Formula, Space group, Case, Theory, Remark, Result
La₆As₂TeS₃, "Cmmm, orthorhombic", -, ML-DFT-r2SCAN, -, "ε″ (interband, 1.25 eV) 2.44"
V5ZnMo4, P4/mmm, -, ML-DFT-r2SCAN, -, elastic constant C11 341 GPa
Ag₂TeCS₂, "Cc, monoclinic", "(11-2) face, from the bulk band edges", ML-DFT-HSE06, -, electron affinity χ 3.87 eV
ZnAs₄, "P4₁2₁2, tetragonal", -, ML-DFT-r2SCAN, -, max. longitudinal piezo coefficient e 0.12 C/m2
LiTa₂AgO₄, "R3m, rhombohedral", -, ML-r2SCAN shifted to the HSE06 gap, -, ideal PCE at 0.5 μm absorber thickness (direct transitions only) 21.0 %
Ca₃Si₈P₁₄, "P2₁/c, monoclinic", -, ML-r2SCAN+rVV10, -, estimated derivative of the smallest direct gap with respect to ln V 1.66 eV
LaY₉Si₈, "P2₁, monoclinic", -, ML-DFT-r2SCAN, -, root-mean-square Fermi velocity 1.92 ×10⁵ m/s
Nb₄Ta₃Mo, "Pmmm, orthorhombic", -, ML-DFT-r2SCAN, -, "ε″ (interband, 1.5 eV) 13.9"
Cu₂Ir₃Zn, "P4/mmm, tetragonal", -, ML-DFT-r2SCAN, -, elastic constant C66 99.2 GPa
GaPt₇, "Fm-3m, cubic", -, ML-DFT-r2SCAN, -, N(E_F) with SOC 1.15 per eV per atom
CdF₂(111) (fluorite type) covered by Zn(0001), -, -, ML-r2SCAN+rVV10, this method failed a lab check, Young–Dupré contact angle 97 degrees
LiCaVO₄, "P4/ncc, tetragonal", -, ML-DFT-r2SCAN, -, average ħω_LO 62.0 meV